Throughout this document, values are a machine-learned model's estimates of what the named functional would produce, not calculations or measurements. Some random noise has been added.

Method: ML-HSE06; property: interstitial detachment energy (cost of moving the added interstitial far from the cluster, all species neutral); structure: the defect in germanium made by adding an extra vanadium atom between lattice sites to a vacant site bordered by two N in substitutional positions; value: 4.25 eV.
Checked the ML-HSE06 defect-pair binding energy (all species neutral, positive for attraction) for a single W atom replacing Si as a nearest neighbour of a single N interstitial in silicon and got about 2.1 eV.
Based on ML-HSE06, the interstitial detachment energy (cost of moving the added interstitial far from the cluster, all species neutral) for the Mo_i defect added to a vacancy with two Te on neighbouring lattice sites in silicon is estimated at 2.6 eV.
If you need the defect binding energy (pair and separate parts all uncharged, positive means bound) for Cu at a site normally held by Si next to a single Pt atom replacing Ge in SiGe, ML-HSE06 gives 0.2 eV.
